Machine-learning estimates, not calculations

formula; space group; system; theory; remark; result
HfZrO4; Pc; Ag_Hf substitutional defect and the Mn_Zr substitutional defect side by side, an ordered alloy; surrogate HSE06; -; binding energy of the pair in charge state -3 0.27 eV
germanium; -; interstitial Fe atom directly beside Sn substituting for Ge; surrogate HSE06; shallow levels aren't counted; energy of the +1/0 transition above the valence band top 0.51 eV